# ML estimates for possibly hypothetical materials (not first-principles results)

- Fe1 Ir6 Ti1 (P4/mmm): ML-r2SCAN free-carrier plasma frequency 4.68 eV
- SrTi5FeSn2Bi2 (P3m1), (0001) surface: ML-r2SCAN E_vac − EF 2.26 eV
- Ca3 N26 Th3 Ti15 (P1), (100) facet: ML-r2SCAN E_surf 1.33 J m-2
- Cu5 Rh6 Sn1 (Cmmm): ML-r2SCAN E_form -0.06 eV/atom
- Rh1 S15 Sc8 (P1): ML-r2SCAN+rVV10 predicted band-gap energy 0.28 eV
- Sb0.49Se0.38Ge0.07S0.06 glass: ML-r2SCAN with HSE06's shift (remark: a learned potential made the glass; this method failed a lab check) predicted Tauc gap 0.71 eV
- O12 S3 Zn1 Zr1 (R3c): ML-r2SCAN average electron effective mass 5.4 m₀
- CsCuZrSe3 (Cmcm), Zr vacancy: ML-HSE06 (remark: further charges may be stable) (−/0) CTL above the VBM 0.05 eV